Estimated by a model fitted to DFT

{"compound": "cubic zinc sulfide", "system": "Cu_{Zn}-Be_{Zn} associate", "method": "ML-estimated HSE06", "binding energy E_b for Be_{Zn}× + Cu_{Zn}• → (Be_{Zn}-Cu_{Zn})• (energy cost of separating the pair) [eV]": 0.16}
{"compound": "wurtzite gallium nitride", "space_group": "P6₃mc", "system": "vacancy-mediated iron diffusion on the gallium sublattice, q = -2", "method": "ML-r²SCAN", "migration barrier [eV]": 2.21}
{"compound": "alpha-Al2O3", "space_group": "R-3c", "system": "Si on Al's site next to Si on Al's site", "method": "ML-HSE06", "remark": "shallow levels aren't counted", "(2-/0) charge transition level above the VBM [eV]": 6.9}
{"compound": "GaP", "space_group": "F-43m", "system": "La migration by the vacancy mechanism, zinc-blende, on Ga's site, paired with a vacancy of Ga, charge -3", "method": "ML-estimated HSE06", "migration barrier [eV]": 2.51}